compound & symmetry & system & theory & remark & result \\
\hline
amorphous SrO-CaO-TiO$_2$-Li$_2$O (22.9 mol% CaO, 17.7 mol% TiO$_2$ and 4.2 mol% Li$_2$O, balance SrO) & - & - & ML-r2SCAN+rVV10 & a learned potential made the glass & density 3.95 g/cm³ \\
KGaAl6 & R-3m & (10-14) surface & ML-DFT (r2SCAN) & - & work function 3.63 eV \\
amorphous La$_2$O$_3$-Ta$_2$O$_5$-PbO (31.9 mol% PbO and 31.1 mol% Ta$_2$O$_5$, balance La$_2$O$_3$) & - & - & ML-DFT (r2SCAN) & a learned potential made the glass & static dielectric constant 22.2 \\
amorphous Sb$_{34}$Se$_{42}$Te$_{24}$ & - & - & ML-r2SCAN+rVV10 & a learned potential made the glass & Young's modulus 19.8 GPa \\
Cs$_2$Ag & P$\bar{3}$m1 & - & ML-PBEsol + SOC & - & phonon-limited resistivity at 300 K 36.2 μΩ cm \\
amorphous Ge$_{67}$In$_{33}$ & - & - & ML-r2SCAN with HSE06's shift & a learned potential made the glass; this method failed a lab check & predicted Tauc gap 0.31 eV \\
YZnGa & P-62m & Zn and Ga on each other's sites, charge: 0 & ML-DFT (r2SCAN) & - & energy to exchange two nearby atoms 0.66 eV \\
V$_5$Fe$_6$SbPb$_6$O$_{36}$ & P$\bar{4}$ & iron–lead anti-site defect pair, charge: 0 & ML-DFT (r2SCAN) & - & energy to exchange two nearby atoms 0.77 eV \\